These calculated values have been blurred a little, so none is exact

According to approximate HSE06, the nearest-neighbour configuration of Cd at a site normally held by Ga and Mg occupying one Ga site in hexagonal GaN has a binding energy with pair and constituents neutral of 0.94 eV.
According to approximate HSE06, the F_O-Zr_Hf complex in polar orthorhombic HfO2 (remark: some electrons of F_O–Zr_Hf(-3) may be the host's own) has a binding energy (positive if they attract) (F_O(-1) + Zr_Hf(-1) + e⁻ → F_O–Zr_Hf(-3)) of 1.15 eV.